compound, space group, case, method, remark, result
CrCoAs, Pnma, (210) surface, ML-DFT (r2SCAN), -, surface formation energy 1.26 J/m^2
β-Al0.75Ga1.25O3/β-AlGaO3 on β-Al1.5In0.5O3(010), -, -, an ML model of a dielectric-dependent hybrid + SOC, this method failed a lab check, VBM of β-Al0.75Ga1.25O3 relative to β-AlGaO3 0.03 eV
orthorhombic KLa2Mn2CoMo2O13, I222, 300 K, ML-r2SCAN+U, -, isotopically pure κ_ph 1.90 W/(m K)
triclinic Gd2Zn(SO4)2(TeO3)2, P-1, -, ML-r2SCAN and HSE06, -, high-frequency dielectric constant 3.18
hexagonal KMnAl4Pd16S4, P-6m2, (10-10) surface plane, ML-r2SCAN+D4, -, workfunction 4.19 eV
glassy Al2O3-doped Ta2O5 (18 mol% Al2O3), -, -, ML-DFT (r2SCAN), a learned potential made the glass, E_form -2.91 eV atom⁻¹
tetragonal LaRhMg, P4/nmm, -, ML-DFT (r2SCAN), -, ΔH_f -0.57 eV atom⁻¹
hexagonal InAs, P63mc, interstitial arsenic (As(i)), ML-hybrid DFT (HSE06), further charges may be stable, acceptor level (0/−) above E_v 0.68 eV
"crystalline NbTa/amorphous ZrO2 interface, interfacial oxygen 4.5 nm⁻²", -, -, ML-DFT (r2SCAN), a learned potential made the glass; this method failed a lab check, effective workfunction Φ_eff 3.76 eV
amorphous Zr53Ge25In22 oxide, -, -, ML-DFT (r2SCAN), a learned potential made the glass, DC dielectric constant 17.2
Li5AlSe4, P-42m, "(102) surface, from the bulk band edges", ML-DFT (r2SCAN), -, ionization potential (IP) 5.47 eV
Y5MgAu4, P4/mmm, (102) surface, ML-DFT (r2SCAN), -, DFT-r2SCAN adsorption energy of atomic chlorine -3.07 eV
CaF2(110) (Fm-3m)/CaGeN2(001) (I-42d) heterojunction, -, -, ML-r2SCAN+rVV10 with HSE06 band edges, -, VBM of CaF2 relative to CaGeN2 -4.51 eV
triclinic Sc4Mn6In2O21, P-1, -, ML-DFT (r2SCAN), -, effective mass (holes) 5.3 m_e
tetragonal ordered Al0.5Ga3.5Cu7F26, P4/nmm, (110) surface plane, ML-DFT (r2SCAN), -, surface formation energy 0.55 J/m^2
monoclinic ZrO2, P21/c, "lithium in an interstitial position (Li(i)), growth conditions giving the lowest defect formation energy", ML-r2SCAN with HSE06 band edges, further charges may be stable, formation energy with the Fermi level at midgap -0.71 eV
cubic Al, Fm-3m, dilute V dopant, ML-DFT (r2SCAN), -, ΔH_sol (elemental solute reference) -0.74 eV
hexagonal La3MnInS7, P63, -, ML-DFT (r2SCAN), -, electronic contribution to the dielectric constant from r2SCAN 6.59
interface between Al(111) and Sr-terminated SrVO3(001), -, -, ML-r2SCAN+rVV10, this method failed a lab check, separation work 1.00 J/m^2
monoclinic Rh2Pd5Au6Hg2Cd12, C2/m, -, ML-DFT (r2SCAN), -, predicted band-gap energy 0.00 eV
Be2Si2AsP3, C2, Cu on Be's site, ML-r2SCAN with HSE06 band edges, further charges may be stable, donor level (+/0) above E_v 0.11 eV
Ta2Se/SnSe monolayer junction, -, -, ML-r2SCAN+rVV10 with HSE06 band edges, this method failed a lab check, Schottky barrier height for electrons 0.63 eV
rhombohedral MgZrSe3, R-3, vanadium incorporated on the zirconium sublattice, ML-hybrid DFT (HSE06), further charges may be stable, donor level (+/0) above E_v 0.01 eV
orthorhombic Cu6In5Ir, Immm, -, ML-DFT (r2SCAN), -, predicted band-gap energy 0.00 eV
rhombohedral Cu4Sn7S16, R-3m, sulfur antisite on the copper site (SCu), ML-hybrid DFT (HSE06), further charges may be stable, donor level (+/0) above E_v 0.85 eV
monoclinic K2BaHgBiSb, Pm, -, ML-r2SCAN+rVV10, -, predicted band-gap energy 0.28 eV
monoclinic SrPdCuZn, P21/c, -, ML-DFT (r2SCAN), -, ΔH_f -0.39 eV atom⁻¹
orthorhombic NbTi2N3, Cmmm, (100) surface plane, ML-DFT (r2SCAN), -, surface formation energy 1.44 J/m^2
glassy SrO0.73N0.18, -, -, ML-DFT (r2SCAN), a learned potential made the glass, DC dielectric constant 15.3
rhombohedral SrLaLiS3, R-3, -, ML-r2SCAN+rVV10, -, B_0 49.0 GPa
hexagonal Sr2CuSiGeAs3, P63/mmc, -, ML-DFT (r2SCAN), without LO-TO splitting, highest-frequency Γ mode without LO–TO splitting 414 cm^-1
rhombohedral Ti4GeB4N, R3m, -, ML-DFT-PBEsol, -, shear modulus 177 GPa